Surrogate-model predictions

* alpha-alumina [R$\bar{3}$c, rhombohedral], Lu$_{\mathrm{Al}}$–O$_{\mathrm{i}}$: surrogate HSE06 E$_b$ (energy cost of separating the pair) for Lu$_{\mathrm{Al}}$[0] + O$_{\mathrm{i}}$[2-] → (Lu$_{\mathrm{Al}}$-O$_{\mathrm{i}}$)[2-] 0.89 eV
* wurtzite ZnO [P63mc], Cd on Zn's site next to Na on Zn's site: ML-HSE06 E$_b$ (energy cost of separating the pair) for Fermi level in the middle of the gap -0.01 eV
* wurtzite gallium nitride, Be$_{\mathrm{Ga}}$–Ni$_{\mathrm{i}}$: ML-estimated HSE06 E$_b$ (energy cost of separating the pair) for Be$_{\mathrm{Ga}}$[-] + Ni$_{\mathrm{i}}$[0] → (Be$_{\mathrm{Ga}}$-Ni$_{\mathrm{i}}$)[-] 0.61 eV
* zinc blende silicon carbide, B$_{\mathrm{Si}}$–Ge$_{\mathrm{C}}$: ML-HSE06 (remark: shallow levels aren't counted) (+/0) thermodynamic transition level above the valence band edge 0.49 eV